Estimated by a model fitted to DFT

Formula  Symmetry  System  Method  Remark  Result
4H-SiC  -  Al on C's site next to Li on Si's site  ML-predicted HSE06  shallow levels aren't counted  +1/0 level below the conduction band minimum 2.47 eV
monoclinic ZrO2  -  Mn interstitial beside an As atom occupying a Zr site  ML-HSE06  shallow levels aren't counted  transition level below conduction band (0/-1) 1.28 eV
monoclinic HfO2  P21/c  Te on the O sublattice with one Co atom in an interstitial position as its nearest neighbour  surrogate HSE06  shallow levels aren't counted  transition level below conduction band (+4/+3) 4.25 eV
alpha-Al2O3  R-3c  Ti on the Al site paired with a K interstitial  estimated HSE06  shallow levels aren't counted  CBM-referenced depth of ε(+1/0) 2.62 eV
Hf0.5Zr0.5O2 in hafnia's polar orthorhombic form, with Hf and Zr in alternate (001) planes  -  O interstitial with one Zr atom in place of a host O atom as its nearest neighbour  ML-estimated HSE06  shallow levels aren't counted  +2/0 transition level relative to the CBM (downward) 1.97 eV
diamond-cubic Ge  -  N_i defect paired with a vacancy on the Ge sublattice at nearest-neighbour distance  ML-estimated HSE06  shallow levels aren't counted  -1/-2 level below the conduction band minimum 0.11 eV
alpha-quartz SiO2  P3221  complex of Nb on the Si site and Zn replacing a Si atom  ML-HSE06  shallow levels aren't counted  0/-1 transition level relative to the CBM (downward) 5.82 eV
wurtzite GaN  -  Re on Ga's site next to a vacancy of N  ML-predicted HSE06  shallow levels aren't counted  +1/0 transition level relative to the CBM (downward) 1.04 eV
zinc-blende GaSb  -  single Na interstitial with an empty Ga lattice site as its nearest neighbour  ML-estimated HSE06  shallow levels aren't counted  transition level below conduction band (-1/-2) 0.71 eV
zinc-blende InP  -  As on P's site next to interstitial F  ML-predicted HSE06  shallow levels aren't counted  transition level below conduction band (+1/-1) 1 eV